Within ML-r²SCAN+rVV10, non-crystalline La0.52Ga0.48O1.5 (remark: a learned potential made the glass) is found to have a material density of 5.77 g/cm^3.
Within ML-r²SCAN, K2NaInF6 (Fm-3m) is found to have a shear modulus of elasticity of 23.8 GPa.